* ZnAu₄Al₂ [R3̄m, No. 166]: ML-DFT-r2SCAN mean sound speed 1.59 km/s
* Y₂Ru₄Zn₃P [P4mm, No. 99]: ML-DFT-r2SCAN mean sound speed 2.73 km/s
* ScMnInRhO8 [Cmmm]: ML-DFT-r2SCAN mean sound speed 4.28 km/s
* V₅Ca₂C₃ [R3̄m, No. 166]: ML-DFT-r2SCAN mean sound speed 4.24 km/s
* Sc₂NbN₃ [I4/mmm, No. 139]: ML-DFT-r2SCAN mean sound speed 6.22 km/s
* LaPd7Cu5 [Imm2]: ML-DFT-r2SCAN mean sound speed 2.41 km/s
* NbPd₂Au₂ [C2/m, No. 12]: ML-DFT-r2SCAN mean sound speed 2.48 km/s
* Pr₈Rh₅C₁₂ [C2/m, No. 12]: ML-DFT-r2SCAN mean sound speed 2.90 km/s
* PdBa₂ [C2/m, No. 12]: ML-r²SCAN+rVV10 mean sound speed 1.33 km/s
* MgMnCuSb₂ [I4̄m2, No. 119]: ML-DFT-r2SCAN mean sound speed 1.91 km/s
* MgPd₆Au₅ [Immm, No. 71]: ML-DFT-r2SCAN mean sound speed 1.97 km/s
* Y₅Mg₂ZnSn [I4/m, No. 87]: ML-DFT-r2SCAN mean sound speed 2.72 km/s